ML estimates for materials that may not exist (not calculations)

Task: estimate the ML-r²SCAN with HSE06 band edges result for a film of TiAl2 on Si(110) (remark: this method failed a lab check).
Answer: n-type Schottky barrier height 0.32 eV

Q: What does ML-DFT (r2SCAN) give for Sr2Ag2Sn5As6 (space group P2/m, no. 10)?
A: The Drude plasma energy ħΩ_p is 1.66 eV.

Task: estimate the ML-r²SCAN+rVV10 with HSE06 band edges result for InP(111)A [F-43m] with a BaHfN2(001) [P4/nmm] overlayer, fit 2.
Answer: barrier height for holes going from BaHfN2 to InP -0.15 eV

Q: What does ML-hybrid DFT (HSE06) give for a (211) slab of SrC2 (space group I4/mmm, no. 139) (from the bulk band edges)?
A: The ionisation energy is 5.73 eV.

Task: estimate the ML-DFT (r2SCAN) result for a (11-20) slab of Si9O17 (space group P31, no. 144).
Answer: surface energy σ 1.64 J/m^2

Q: What does ML-HSEsol give for ordered Al2GeTe0.9375Se0.0625 (space group P-4, no. 81)?
A: The estimated energy band gap is 1.53 eV.

Q: What does ML-DFT (r2SCAN) give for Sr3Ag4Al4 (space group Immm, no. 71)?
A: The Drude plasma energy ħΩ_p is 4.17 eV.

Task: estimate the ML-DFT (r2SCAN) result for Cs3In2HgF9 (space group P-3m1).
Answer: estimated energy band gap 0.76 eV